Values estimated by a neural network for possibly hypothetical materials:

When K₅Mo₄AsO₁₆ (space group P1̄, triclinic) is calculated with ML-DFT-r2SCAN, the ΔHf is -2.16 eV atom⁻¹.